None of the values below was calculated or measured; each is a machine-learned estimate of what the named method would yield. Some random noise has been added.

The binding energy of the complex for neutral pair from neutral constituents (energy released on pairing) obtained with ML-predicted HSE06 for a complex of a Br-for-O substitution and a N-for-O substitution in antiferrodistortive SrTiO₃ is 2.6 eV.
For a fluorine–silver defect pair (Fᵢ–Agᵢ) in 3C-GaP, ML-predicted HSE06 gives the Eb for neutral pair from neutral constituents (> 0 is attractive) as 1.6 eV.
If ML-predicted HSE06 is used for a pair made of calcium on the gallium site and yttrium on the gallium site (CaGa–YGa) in monoclinic gallium sesquioxide, the resulting pair binding energy (positive = bound) for neutral defects is -0.26 eV.
Method: ML-predicted HSE06; property: association energy (energy cost of separating the pair) for neutral defects; structure: In on Be's site next to interstitial Co in wurtzite BeO (P63mc); value: 0.4 eV.
For the pair binding energy for neutral defects (> 0 is attractive) of a Cd atom occupying a B lattice site complexed with a F atom occupying a N lattice site in h-boron nitride (P6₃/mmc), ML-predicted HSE06 yields 7.3 eV.
Q: What is the ML-predicted HSE06 binding energy (positive if they attract) (between neutral defects) for the Coᵢ–Ag_{Ga} pair in monoclinic ZnGaInO₄ (P2/m, no. 10, ordered arrangement of the alloy atoms)? A: 3.4 eV.
For Si$_{Al}$–W$_{i}$ in AlAs, ML-predicted HSE06 gives the binding energy (positive if they attract) (between neutral defects) as 0.5 eV.
For Pt on Sr's site next to interstitial Pt in tetragonal SrTiO3 (I4/mcm), the binding energy (positive if they attract) (between neutral defects) at the ML-predicted HSE06 level of theory is 2.3 eV.
For a C atom occupying an O lattice site neighboring a Hf atom occupying a La lattice site in hexagonal La2O3, we find the ML-predicted HSE06 binding energy (positive if they attract) (between neutral defects) to be 3.26 eV.
For the hydrogen-vacancy pair (Hᵢ–V(La)) in hexagonal La₂O₃, the ML-predicted HSE06 complex binding energy (positive means attraction) for neutral pair from neutral constituents is 4.3 eV.
As for the antimony–boron complex (Sb(Al)–B(i)) in θ-Al2O3, the binding energy of the complex (neutral pair from neutral constituents, positive if bound) with ML-predicted HSE06 comes out at 2.0 eV.
The ML-predicted HSE06 data give the pair binding energy (neutral pair from neutral constituents, positive means attraction) for a tantalum–tungsten defect pair (Ta_Ge–W_i) in rutile germanium dioxide as 0.0 eV.
Property: E_b (neutral pair from neutral constituents, positive = bound); system: a complex of phosphorus substituting for oxygen and gallium substituting for cerium in ceria (CeO2); ML-predicted HSE06 value: 4.30 eV.
For V_N–Ni_Ga in wurtzite gallium(III) nitride (P6_3mc), the binding energy (positive if they attract) (between neutral defects) expected from ML-predicted HSE06 is 1.7 eV.
